Surrogate-model predictions for known or invented materials

1. ZnBa$_{35}$O$_{36}$ (#12): ML-DFT (r2SCAN) E$_{form}$ -2.70 eV per atom
2. ordered ZrAl$_{0.5}$Ga$_{0.5}$F$_7$ (#62): ML-DFT (r2SCAN) E$_{form}$ -3.71 eV per atom
3. Cd$_8$LuY$_3$H$_4$Se$_{16}$ (#2): ML-hybrid DFT (HSE06) E$_{form}$ -1.00 eV per atom
4. ZnTa$_4$C$_3$ (#194): ML-DFT (r2SCAN) E$_{form}$ -0.59 eV per atom
5. Y5ScTa6Te10Rh (P2): ML-r²SCAN+rVV10 E$_{form}$ -0.90 eV per atom
6. La3Mg3Al11Au2 (Cmcm): ML-DFT (r2SCAN) E$_{form}$ -0.44 eV per atom
7. FeAu4Cu (P4/mmm): ML-DFT (r2SCAN) E$_{form}$ 0.03 eV per atom
8. Pd$_{15}$NiTi$_6$TaHf (#123): ML-DFT (r2SCAN) E$_{form}$ -0.59 eV per atom
9. RuPd$_8$Os$_3$La$_{12}$ (#59): ML-DFT (r2SCAN) E$_{form}$ -0.59 eV per atom
10. Au$_2$Pd$_3$Ta (#65): ML-DFT (r2SCAN) E$_{form}$ -0.30 eV per atom
11. Fe$_{11}$NO$_{15}$ (#1): ML-hybrid DFT (HSE06) E$_{form}$ -1.57 eV per atom
12. CoCsHP$_3$O$_{10}$ (#5): ML-r²SCAN+U E$_{form}$ -2.16 eV per atom
13. Bi$_3$Zn$_3$Ca$_8$K$_2$As$_5$ (#9): ML-r²SCAN+rVV10 E$_{form}$ -1.01 eV per atom
14. ordered Hf$_{0.5}$Zr$_{0.5}$Os (#225): ML-DFT (r2SCAN) E$_{form}$ -0.69 eV per atom
15. ZnAg$_2$O$_2$ (#15): ML-DFT (r2SCAN) E$_{form}$ -0.66 eV per atom
16. Ba5In2Ga2Sn4Br2 (R-3m): ML-r²SCAN+rVV10 E$_{form}$ -1.07 eV per atom
17. Cs2MgAuP (P4/nmm): ML-DFT (r2SCAN) E$_{form}$ -0.52 eV per atom
18. Bi$_6$ZnAs$_4$O$_{20}$ (#2): ML-hybrid DFT (HSE06) E$_{form}$ -1.31 eV per atom
19. Mn$_8$Y$_7$SiTe$_8$O$_{48}$ (#1): ML-r²SCAN+rVV10 E$_{form}$ -2.21 eV per atom
20. CaPbCl$_4$ (#12): ML-r²SCAN+rVV10 E$_{form}$ -2.08 eV per atom
21. AgMg$_3$In$_2$ (#194): ML-DFT (r2SCAN) E$_{form}$ -0.11 eV per atom
22. Rh$_8$FAl$_4$ (#146): ML-DFT (r2SCAN) E$_{form}$ -0.80 eV per atom
23. Y4AgAlO (Cmcm): ML-DFT (r2SCAN) E$_{form}$ -1.10 eV per atom
24. ZnCaO$_2$ (#62): ML-r²SCANh E$_{form}$ -2.40 eV per atom